Estimated by a model fitted to DFT

crystal  space group  system  functional  migration barrier [eV]
zinc-blende cadmium telluride  F-43m  diffusion of Cd-site Zr via Cd vacancies, q=-2  surrogate HSE06  1.45
zinc-blende ZnTe  F-43m  Si_i migration, q=+4  ML-estimated r2SCAN  1.51
zinc-blende gallium phosphide  F-43m  Ge_i migration, q=0  surrogate r2SCAN  0.8
polar orthorhombic hafnium oxide  Pca21  Fe_i migration, q=+2  ML-predicted r2SCAN  2.64